Estimated by a model fitted to DFT

monoclinic hafnium oxide, defect pair of Hf-site Na and Hf-site Fe / ML-predicted HSE06 (remark: shallow levels aren't counted) / charge-state transition level (2−/3−) referenced to the VBM: 2.12 eV